Machine-learning estimates, not calculations

We ran surrogate r²SCAN+rVV10 on cubic LaPt$_2$(110) with a cubic Ir(110) overlayer and found that its work of separation is 4.73 J/m².

We ran surrogate r²SCAN+rVV10 on A15 Nb$_3$Te(111) with a bcc Li(111) overlayer and found that its work of separation is 1.92 J/m².

When tetragonal Ba$_2$OTe(001) with an orthorhombic BiVO$_4$(010) overlayer is calculated with surrogate r²SCAN+rVV10, the work of separation is 0.76 J/m².

We ran surrogate r²SCAN+rVV10 on cubic Ir(111) with a tetragonal Ir$_3$Si(101) overlayer and found that its work of separation is 5.21 J/m².

When cubic C(111) with a cubic BN(111)B overlayer is calculated with surrogate r²SCAN+rVV10, the work of separation is 4.96 J/m².

When cubic Rb$_2$O(110) with a cubic LaPd$_3$(110) overlayer is calculated with surrogate r²SCAN+rVV10 (remark: this method failed a lab check: work of separation), the work of separation is 1.16 J/m².

When cubic Nb$_3$Pt(110) with a monoclinic Hf$_2$Te(100) overlayer is calculated with surrogate r²SCAN+rVV10, the work of separation is 2.96 J/m².

We ran surrogate r²SCAN+rVV10 on fcc Pt(111) with a cubic PtAl(110) overlayer and found that its work of separation is 3.88 J/m².

We ran surrogate r²SCAN+rVV10 on tetragonal TlInSe$_2$(110) with an antifluorite Na$_2$O(111) overlayer and found that its work of separation is 0.45 J/m².

We ran surrogate r²SCAN+rVV10 on tetragonal MgF$_2$(100) with a cubic SrTiO$_3$(110) overlayer and found that its work of separation is 1.69 J/m².

When orthorhombic PtGeSe(010) with a rock-salt TbAs(100) overlayer is calculated with surrogate r²SCAN+rVV10 (remark: this method failed a lab check: work of separation), the work of separation is 1.06 J/m².

We ran surrogate r²SCAN+rVV10 on I4/mcm Ir3Si(001) on Pnma Sb2Se3(100) (remark: this method failed a lab check: work of separation) and found that its work of separation is 2.3 J/m².

We ran surrogate r²SCAN+rVV10 on trigonal Ge$_2$As$_2$Te$_5$(0001) with a cubic Mo$_3$Ge(100) overlayer (remark: this method failed a lab check: work of separation) and found that its work of separation is 2.4 J/m².

When β′-NbRu(110) with a rock-salt GdSb(100) overlayer is calculated with surrogate r²SCAN+rVV10, the work of separation is 2.79 J/m².

We ran surrogate r²SCAN+rVV10 on the TiN(001)/NaTaO$_3$(001) (orthorhombic perovskite structure) interface (remark: this method failed a lab check: a work of adhesion's change between two substrates) and found that its work of separation is 1.25 J/m².

We ran surrogate r²SCAN+rVV10 on rhombohedral KNdS$_2$(10$\bar{1}$4) with a cubic HoTl(110) overlayer (remark: this method failed a lab check: work of separation) and found that its work of separation is 0.88 J/m².